Estimated by a model fitted to DFT

Calculations on Ni(i)-H(i) in magnesium oxide with ML-predicted DFT-HSE06 yield an association energy ((H(i)-Ni(i))³⁺ formed from H(i)⁺ + Ni(i)²⁺, > 0 is attractive) of -0.63 eV.
With surrogate DFT-HSE06, we obtain for P on O's site next to interstitial F in α-quartz SiO2 (space group P3221) an association energy (neutral defects, > 0 is attractive) of 3.97 eV.
With ML-estimated DFT-HSE06, we obtain for Re(Hf)-Ge(Hf) in hafnon (hafnium silicate) an association energy (p-type limit, E_F = E_v, > 0 is attractive) of -0.3 eV.
Calculations on C(i)-In(Ga) in gallium arsenide with ML-DFT-HSE06 yield an association energy (n-type limit, E_F = E_c, > 0 is attractive) of 0.14 eV.
Calculations on H(i)-Li(Sn) in tetragonal rutile tin dioxide with estimated DFT-HSE06 (remark: shallow levels aren't counted) yield a (0/-) CTL below the CBM of 1.87 eV.
Calculations on a substitutional scandium impurity at the boron site complexed with a substitutional zinc impurity at the boron site in c-BN with estimated DFT-HSE06 yield an association energy (p-type limit, E_F = E_v, > 0 is attractive) of 0.49 eV.
Calculations on interstitial B diffusion in hafnium oxide (space group Pca21, no. 29) (polar orthorhombic, q=+1) with ML-DFT-r2SCAN yield a migration barrier of 1.04 eV.
With ML-estimated DFT-HSE06, we obtain for N migration by the vacancy mechanism in ZrO2 (space group P42/nmc) (tetragonal, on O's site, paired with a vacancy of O, charge +1) a migration barrier of 1.16 eV.
With estimated DFT-HSE06, we obtain for O(i)-Mg(Al) in aluminum nitride an association energy ((Mg(Al)-O(i))⁰ formed from Mg(Al)⁰ + O(i)⁰, > 0 is attractive) of 0.99 eV.
With ML-DFT-HSE06, we obtain for In on Zr's site next to Na on Zr's site in HfZrO4 (space group Pc) (an ordered alloy) an association energy ((In(Zr)-Na(Zr))²⁻ formed from In(Zr)⁻ + Na(Zr)⁻, > 0 is attractive) of 0.22 eV.
With ML-DFT-HSE06, we obtain for As on P's site next to interstitial Cr in zinc-blende InP (space group F-43m) an association energy ((As(P)-Cr(i))⁺ formed from As(P)⁰ + Cr(i)⁺, > 0 is attractive) of 0.16 eV.
Calculations on Mn(i)-B(Ge) in germanium with surrogate DFT-HSE06 yield an association energy (E_F = E_v + E_g/2, > 0 is attractive) of 0.58 eV.
Calculations on Cl(i)-O(Te) in zinc telluride with surrogate DFT-HSE06 yield an association energy ((O(Te)-Cl(i))⁺ formed from O(Te)⁰ + Cl(i)⁺, > 0 is attractive) of 0.63 eV.
Calculations on Na(Ga)-N(O) in beta-gallium oxide (space group C2/m, no. 12) with ML-estimated DFT-HSE06 (remark: shallow levels aren't counted) yield a (2+/+) CTL above the VBM of 1.65 eV.
Calculations on F(i)-Al(Si) in 4H-silicon carbide (space group P63mc, no. 186) with estimated DFT-HSE06 (remark: shallow levels aren't counted) yield a (0/2-) CTL above the VBM of 1.59 eV.
With estimated DFT-r2SCAN, we obtain for interstitial Te diffusion in zirconium silicate (space group I41/amd, no. 141) (zircon-type, q=+2) a migration barrier of 0.64 eV.
Calculations on C on O's site next to In on La's site in hexagonal La2O3 (space group P-3m1) with ML-DFT-HSE06 (remark: shallow levels aren't counted) yield a (-/2-) CTL above the VBM of 3.57 eV.
With estimated DFT-HSE06, we obtain for C on As's site next to La on Al's site in zinc-blende AlAs (space group F-43m) an association energy (neutral defects, > 0 is attractive) of 0.46 eV.
Calculations on Cl(i)-Y(Si) in silicon with ML-DFT-HSE06 yield an association energy ((Y(Si)-Cl(i))⁰ formed from Y(Si)⁻ + Cl(i)⁺, > 0 is attractive) of 1.09 eV.
Calculations on V(Te)-Te(Cd) in cadmium telluride with ML-predicted DFT-HSE06 yield an association energy (neutral defects, > 0 is attractive) of 0.71 eV.
With ML-predicted DFT-HSE06, we obtain for Sr(Al)-Ge(Al) in θ-alumina (space group C2/m, no. 12) (remark: shallow levels aren't counted) a (+/0) CTL above the VBM of 0.76 eV.
Calculations on K(i)-N(O) in IGZO (space group P2/m, no. 10) (ordered alloy phase) with estimated DFT-HSE06 yield an association energy ((N(O)-K(i))⁺ formed from N(O)⁰ + K(i)⁺, > 0 is attractive) of -0.04 eV.
Calculations on interstitial S diffusion in zinc selenide (q=-2) with ML-predicted DFT-HSE06 yield a migration barrier of 1.06 eV.
With estimated DFT-HSE06, we obtain for Ca on In's site next to Zn on In's site in bixbyite In2O3 (space group Ia-3) an association energy ((Ca(In)-Zn(In))⁰ formed from Ca(In)⁰ + Zn(In)⁰, > 0 is attractive) of 1.09 eV.
Calculations on Pd migration by the interstitial mechanism in LaAlO3 (space group R-3c) (rhombohedral, charge 0) with estimated DFT-r2SCAN yield a migration barrier of 1.16 eV.
With ML-estimated DFT-HSE06, we obtain for As on O's site next to Zn on Ti's site in anatase TiO2 (space group I41/amd) (remark: shallow levels aren't counted) a (6+/5+) CTL above the VBM of 0.53 eV.
Calculations on Ni(i)-P(Si) in zinc-blende Si0.5Ge0.5 (space group F-43m, no. 216) (ordered alloy phase) with ML-DFT-HSE06 (remark: shallow levels aren't counted) yield a (+/0) CTL above the VBM of 1.01 eV.
With ML-estimated DFT-HSE06, we obtain for Zn(i)-V(O) in zinc oxide (remark: shallow levels aren't counted) a (4+/2+) CTL above the VBM of 0.42 eV.
Calculations on N migration by the interstitial mechanism in Cu2O (space group Pn-3m) (cuprite, charge -1) with ML-estimated DFT-r2SCAN yield a migration barrier of 0.95 eV.
Calculations on Te(C)-S(C) in diamond (carbon) with estimated DFT-HSE06 yield an association energy ((S(C)-Te(C))⁻ formed from S(C)⁻ + Te(C)⁰, > 0 is attractive) of 3.49 eV.
Calculations on Zn(Be)-O(Be) in wurtzite beryllium oxide (space group P63mc, no. 186) with ML-estimated DFT-HSE06 (remark: shallow levels aren't counted) yield a (3-/4-) CTL above the VBM of 8.17 eV.
Calculations on Mn(Ga)-Ge(Ga) in gallium nitride with ML-estimated DFT-HSE06 yield an association energy (neutral defects, > 0 is attractive) of 2.12 eV.